Estimates, from a fitted model

For each compound: ML-estimated linear thermal expansion coefficient [10⁻⁶/K]; ML-estimated characteristic Debye temperature [K]; ML-estimated thermal conductivity λ [W/(m K)]
Pd2ZrO4 7.9 408 5.5
W0.6V0.4 6.4 357 98
ClO3F 45 192 1.61
ZrSiS3Se 10 261 2.26
H12Rh24 11 394 33.6
DyP4HO12 14 414 2.16
ScO2 (scandium dioxide) 8 685 11.3
Sn4P1.06Mg1.59 17 217 15.7
Tl2F 28 111 10.3
triclinic Ca0.01Mg0.02Mn0.97Si0.95Ge0.05O3 [P-1, triclinic] 9 558 2.55
In0.96Ga0.04AgTe2 7.0 158 1.49
RbSrBr3 35 147 0.82
NbAgCl2O6 25 225 0.86
CoNb2O4 7.7 478 3.57
CuPbO3 9 253 3.78
CeInO3 10 399 4.10
La15Sn44Rh52 11 285 15.5
Si0.85P0.15 4.3 576 19.2
ZnGa4 18 296 46.4
Sr3N2 (strontium nitride) 16 292 2.41
ScHSe2 14 231 3.34
ZrAsCo 10 440 7.8
cubic Ni0.23Zn0.77O [Fm-3m, cubic] 13 512 7.8
Li0.94Cu0.06 42 313 64